Estimated by a model fitted to DFT

formula; symmetry; case; functional; result
InGaZnO4; P2/m; Ti substituting for Zn immediately neighbouring Fe on the In sublattice, an ordered alloy; ML-predicted HSE06; energy gain upon Fe_In(-1) + Ti_Zn(+2) → Fe_In–Ti_Zn(+1) 0.76 eV
HfZrO4; Pc; complex of an Al_Hf substitution and a W atom occupying a Hf site, an ordered alloy; estimated HSE06; binding energy when E_F lies at mid-gap 0.68 eV
3C-SiC; F-43m; substitutional carbon on the silicon sublattice next to calcium replacing a silicon atom; ML-estimated HSE06; energy released by the reaction C_Si(0) + Ca_Si(-2) → C_Si–Ca_Si(-2) 0.41 eV
cubic diamond (C); -; interstitial Na and the C interstitial side by side; estimated HSE06; binding energy with pair and constituents neutral 4.29 eV
cuprite Cu2O; -; substitutional W on the Cu site immediately neighbouring Zr occupying one Cu site; ML-HSE06; binding energy of the +1 complex 0.29 eV
corundum (Al2O3); -; lanthanum replacing an aluminum atom next to tin on the aluminum site; estimated HSE06; charge-conserving binding energy for La_Al(+1) + Sn_Al(+1) → La_Al–Sn_Al(+2) -0.07 eV
zinc-blende ZnS; -; H atom at an interstitial site beside P replacing a Zn atom; ML-HSE06; defect-pair binding energy for P_Zn(+1) + H_i(-1) → P_Zn–H_i(0) 1.65 eV
monoclinic HfO2; -; La_Hf substitutional defect as a nearest neighbour of an extra F atom between lattice sites; surrogate HSE06; complex binding energy with E_F at the host's own trapped hole's level 1.34 eV
rhombohedral perovskite LaAlO3; -; In on La's site next to interstitial Na; ML-HSE06; fixed-charge binding energy (q = +1) 0.29 eV
silicon; -; interstitial C next to interstitial Si; ML-predicted HSE06; binding energy (positive if they attract) (C_i(0) + Si_i(+1) → C_i–Si_i(+1)) 3.22 eV
zinc-blende AlAs; -; Br on As's site next to S on As's site; ML-predicted HSE06; neutral-state association energy 0.3 eV
hafnon, HfSiO4; -; interstitial copper beside an aluminum atom occupying a silicon site; ML-estimated HSE06; complex binding energy with E_F at mid-gap 0.69 eV
α-quartz SiO2; -; Y on Si's site next to interstitial Na; ML-predicted HSE06; binding energy (positive if they attract) (Y_Si(-1) + Na_i(+1) → Y_Si–Na_i(0)) 1.41 eV
MgO; Fm-3m; sodium atom occupying a magnesium site paired with a fluorine interstitial; ML-HSE06; binding energy at E_F = mid-gap -0.03 eV
In0.5Ga0.5As, with In and Ga in alternate (001) planes (the real alloy is mostly random); -; 1NN complex of Sc occupying one In site with substitutional Ca on the In site; ML-estimated HSE06; binding energy (positive if they attract) (Ca_In(-1) + Sc_In(0) → Ca_In–Sc_In(-1)) -0.02 eV
orthorhombic Si2N2O; -; Ga at a site normally held by Si immediately neighbouring a single Hf atom replacing Si; ML-estimated HSE06; binding energy in the neutral charge state 0.23 eV
wurtzite ZnO; -; F at a site normally held by O as a nearest neighbour of Lu at a site normally held by Zn; ML-HSE06; neutral binding energy -0.59 eV
zinc-blende GaSb; F-43m; Ga on Sb's site next to Ti on Ga's site; surrogate HSE06; binding energy at E_F = the valence band's top 0.47 eV
β-Ga2O3; -; extra, interstitial O atom beside a Zn_Ga substitution; surrogate HSE06; binding energy with the Fermi level at mid-gap 0.18 eV
bixbyite In2O3; Ia-3; nearest-neighbor pair of beryllium at an indium site and aluminum at an indium site; ML-HSE06; binding energy (Fermi level at the host's own trapped hole's level) 0.36 eV
monoclinic ZrO2; P21/c; Ba on Zr's site next to F on O's site; ML-predicted HSE06; fixed-charge binding energy for Ba_Zr(-2) + F_O(+1) → Ba_Zr–F_O(-1) 0.9 eV
germanium; -; interstitial nitrogen beside silicon substituting for germanium; ML-predicted HSE06; binding energy (positive if they attract) (Si_Ge(0) + N_i(+1) → Si_Ge–N_i(+1)) 0.5 eV
ZB GaAs; -; one Te atom in place of a host As atom in the first coordination shell of Ta occupying one Ga site; surrogate HSE06; binding energy at E_F = the conduction band's bottom 0.31 eV
rutile SnO2; P42/mnm; interstitial Cu next to interstitial H; ML-HSE06; neutral complex dissociation energy 0.01 eV
zinc-blende InP; -; single Cu interstitial and the C-on-P substitution on neighbouring sites; estimated HSE06; equilibrium binding energy at the conduction band's bottom 0.58 eV
quartz-type GeO2; -; 1NN complex of Sc on the Ge sublattice with an extra F atom between lattice sites; ML-estimated HSE06; binding energy of the +1 complex 1.35 eV
β-Si3N4; -; Te occupying one N site adjacent to C on the N sublattice; ML-predicted HSE06; complex binding energy with E_F at the conduction band's bottom -0.01 eV
BN; F-43m; nearest-neighbour pair of Al on the B sublattice and Ba on the B sublattice; ML-HSE06; binding energy for Al_B(0) + Ba_B(+1) → Al_B–Ba_B(+1) 0.49 eV
wurtzite GaN; -; oxygen atom at an interstitial site beside phosphorus in place of one nitrogen atom; ML-predicted HSE06; fixed-charge binding energy (q = +3) 2.08 eV
2H-AlN; -; Si on Al's site next to interstitial Ni; ML-predicted HSE06; Fermi-level-dependent binding energy at the conduction band's bottom 1.3 eV
anatase TiO2; -; In_Ti-H_i pair; ML-estimated HSE06; association energy for In_Ti(0) + H_i(+1) → In_Ti–H_i(+1) 0.07 eV
ceria (CeO2); -; interstitial lithium paired with an extra, interstitial oxygen atom; ML-HSE06; binding energy in the neutral charge state 1.34 eV